Properties predicted by machine learning for real and hypothetical materials (not first-principles results)

compound	space group	system	method	remark	result
amorphous PTaO5 on InGaAs2	-	-	ML-r2SCAN with hybrid band edges	a learned potential made the glass; this method failed a lab check	electron barrier 2.43 eV
Ag18As2Br4C6Si	#14	-	ML-DD-r2SCANH with spin-orbit coupling	-	predicted band gap 1.07 eV
Eu5N19ReSi10	#31	(100) face, from the bulk band edges	ML-r2SCAN meta-GGA	-	ionization energy 3.65 eV
Mo15Na3Te19	#11	(001) face	an ML model of the study of adsorption in HSE06+D4 (starting from r2SCAN's structures)	-	adsorption energy of H by HSE06+D4 -0.12 eV